Estimates for ideal, clean interfaces

1. film of cubic NiMnSb(100) on tetragonal TaMoN(001): estimated r2SCAN+rVV10 separation work 2.1 J/m^2
2. film of cubic Laves phase NdPt2(111) on hexagonal Ru(0001): estimated r2SCAN+rVV10 separation work 4 J/m^2
3. film of cubic ZrIr3(100) on tetragonal CoPt(101): estimated r2SCAN+rVV10 separation work 4.5 J/m^2
4. P63/mmc Ti2AlC(0001) on Immm Nb3B4(001): estimated r2SCAN+rVV10 separation work 4 J/m^2
5. film of trigonal Ag2F(10-10) on orthorhombic ZrGeTe4(010): estimated r2SCAN+rVV10 (remark: this method failed a lab check: work of separation) separation work 0.7 J/m^2
6. Fm-3m NaI(110) on P63/mmc LiO(10-12): estimated r2SCAN+rVV10 separation work 0.8 J/m^2
7. Pmmn Cu3Ge(100) on I4/mmm WSi2(110): estimated r2SCAN+rVV10 separation work 3.1 J/m^2
8. molybdite-type MoO3(100)/V(110) interface: estimated r2SCAN+rVV10 (remark: this method failed a lab check: a work of adhesion's change between two substrates) ideal work of separation (W_sep) 4.1 J/m^2
9. film of cubic CuI(110) on hexagonal K3Bi(0001): estimated r2SCAN+rVV10 separation work 0.4 J/m^2
10. film of hexagonal BaAg5(11-21) on cubic ThN(100): estimated r2SCAN+rVV10 separation work 1.5 J/m^2
11. film of B27-TiB(001) on hexagonal Pt2B(0001): estimated r2SCAN+rVV10 separation work 4.3 J/m^2
12. film of CrB-type TaB(010) on hexagonal Tm(0001): estimated r2SCAN+rVV10 separation work 4.2 J/m^2
13. film of matlockite-type PbBrF(001) on cubic InSb(100): estimated r2SCAN+rVV10 separation work 0.2 J/m^2
14. Fm-3m ThN(110) on Pnma YAlO3(100): estimated r2SCAN+rVV10 (remark: this method failed a lab check: work of separation) separation work 2.3 J/m^2
15. film of orthorhombic Sr2In2O5(100) on cubic CrN(100): estimated r2SCAN+rVV10 separation work 2 J/m^2
16. film of tetragonal Mn3Ga(001) on hexagonal CaP(10-10): estimated r2SCAN+rVV10 (remark: this method failed a lab check: work of separation) separation work 2 J/m^2
17. ruthenium diboride-type OsB2(110)/RuAl(110) interface: estimated r2SCAN+rVV10 (remark: this method has passed no lab check, and failed one on pairs that react) ideal work of separation (W_sep) 4.3 J/m^2
18. film of rhombohedral PdCoO2(01-15) on cubic GaSb(110): estimated r2SCAN+rVV10 (remark: this method failed a lab check: work of separation) separation work 1.8 J/m^2
19. film of stannite Cu2CdSnTe4(001) on orthorhombic Ba5Sb4(201): estimated r2SCAN+rVV10 separation work 1 J/m^2
20. film of rhombohedral RbDyO2(10-11) on monoclinic ZnSiO3(110): estimated r2SCAN+rVV10 separation work 1.1 J/m^2
21. anti-rutile-type Ti2N(111)/Sn(100) interface: estimated r2SCAN+rVV10 (remark: this method has passed no lab check, and failed one on pairs that react) ideal work of separation (W_sep) 2 J/m^2
22. film of cubic LaMg2(110) on tetragonal Th2N2Te(103): estimated r2SCAN+rVV10 (remark: this method failed a lab check: work of separation) separation work 1.2 J/m^2
23. zircon-type ScPO4(100)/Al(111) interface: estimated r2SCAN+rVV10 (remark: this method failed a lab check: a work of adhesion's change between two substrates) ideal work of separation (W_sep) 0.5 J/m^2
24. film of α-Ti3AlC2(0001) on hexagonal PtSb(10-10): estimated r2SCAN+rVV10 separation work 3.2 J/m^2
25. film of monoclinic YTaO4(010) on trigonal La2O3(0001): estimated r2SCAN+rVV10 separation work 1.4 J/m^2
26. P6/mmm TaB2(0001) on P-4m2 InGaAs2(100) [zincblende (110)]: estimated r2SCAN+rVV10 (remark: this method failed a lab check: work of separation) separation work 2.8 J/m^2
27. film of tetragonal ZrSiS(001) on tetragonal Co2B(110): estimated r2SCAN+rVV10 separation work 2.3 J/m^2
28. film of cubic SrS(100) on tetragonal MgH2(110): estimated r2SCAN+rVV10 separation work 0.5 J/m^2
29. Pm-3m LaPd3(100) on Pm-3m LuMg(110): estimated r2SCAN+rVV10 separation work 4.1 J/m^2
30. film of trigonal Sb2Te(0001) on monoclinic MoO2(10-1): estimated r2SCAN+rVV10 separation work 0.3 J/m^2
31. film of monoclinic Hf2Te(100) on cubic CsBr(110): estimated r2SCAN+rVV10 (remark: this method failed a lab check: work of separation) separation work 0.5 J/m^2
32. film of cubic Ir(111) on cubic ScSb(100): estimated r2SCAN+rVV10 separation work 3 J/m^2